ML estimates for possibly hypothetical materials (not first-principles results).

Calculations on tetragonal TiPd5Si (P4/mmm) with ML-DFT (r2SCAN) yield a bulk modulus of 189 GPa. Calculations on hexagonal AuPt3 (P63/mmc) with ML-DFT (r2SCAN) yield a bulk modulus of 233 GPa. Calculations on tetragonal CaIn2Rh24 (I4/mmm) with ML-DFT (r2SCAN) yield a bulk modulus of 224 GPa. With ML-r2SCAN+rVV10, we obtain for YVS4 (C2/c) a bulk modulus of 35.2 GPa. Calculations on orthorhombic Ba2TeSe3 (Immm) with ML-r2SCAN+rVV10 yield a bulk modulus of 38.5 GPa. With ML-DFT (r2SCAN), we obtain for Ga2MgPtO6 (P21/c) a bulk modulus of 175 GPa. Calculations on triclinic Fe8Al7MoF32 (P-1) with ML-DFT (r2SCAN) yield a bulk modulus of 89 GPa. Calculations on Hf27Sc4P19 (Immm) with ML-DFT (r2SCAN) yield a bulk modulus of 150 GPa. With ML-DFT (PBEsol), we obtain for Nb4Zn3Al (Im-3m) a bulk modulus of 156 GPa. With ML-r2SCAN+U, we obtain for monoclinic ScY3Fe4O12 (Pm) a bulk modulus of 195 GPa. With ML-DFT (r2SCAN), we obtain for triclinic La2Pd6AuB (P1) a bulk modulus of 119 GPa. With ML-DFT (r2SCAN), we obtain for Fe3Pd3S8 (R-3m) a bulk modulus of 88 GPa. With ML-DFT (r2SCAN), we obtain for WMo6 (I4/mmm) a bulk modulus of 279 GPa. Calculations on orthorhombic Li2Rh (Cmcm) with ML-r2SCAN+rVV10 yield a bulk modulus of 60 GPa. With ML-DFT (r2SCAN), we obtain for MgInSi (Pnma) a bulk modulus of 58 GPa. With ML-DFT (r2SCAN), we obtain for cubic MgTeO3·3H2O (P213) a bulk modulus of 36.9 GPa.